According to ML-r2SCAN+rVV10, KNa2As (Fm-3m, no. 225) (remark: without LO-TO splitting) has a top optical phonon of 164 cm-1. According to ML-r2SCAN+rVV10, bilayer CrPSe3 (remark: this method failed a lab check) has a work of separation of 0.287 J/m². At the ML-r2SCAN with HSE06 band edges level, a vacant F site in CaGaF5 (C2/c, no. 15) (remark: further charges may be stable) shows a transition level above valence band (+1/0) of 6.22 eV. According to ML-r²SCAN, amorphous Ti50Nb26Zr24 oxide (remark: a learned potential made the glass) has a static dielectric constant of 27.2. According to ML-r2SCAN+D3, amorphous As34Sb15S51 (remark: a learned potential made the glass) has a formation energy of -0.08 eV/atom. According to ML-HSE06, amorphous As29Te61S10 (remark: a learned potential made the glass) has a predicted gap without tail states of 1.37 eV. At the ML-r2SCAN+rVV10 level, Ca at infinite dilution in C (P6_3/mmc, no. 194) shows a heat of solution from its element of 6.82 eV. At the ML-r2SCAN+rVV10 level, the TiAl3(001) (I4/mmm)/AgTaF6(001) (P4_2/mcm) interface (remark: this method failed a lab check) shows a work of separation of 1.28 J/m².